Estimates, from a fitted model

Columns: ML-estimated band gap [electron-volts]; ML-estimated average atomic volume [Å³]
CsP2O6, 7.53, 16.6
Zn0.94Ca0.06O, 3.27, 12.3
P2Pd3S1.6Se6.4, 1.70, 24
VZn₀.₄₅Cu₂.₅₅O₄, 1.68, 11.8
MnAg₂GeSe₄, 1.53, 25
Y₃MnSb₃Pt₃, 0.24, 22
Sr3MgGe2O8 [P-3m1], 5.39, 13.5
Mn₀.₀₁TePb₀.₉₉, 0.32, 33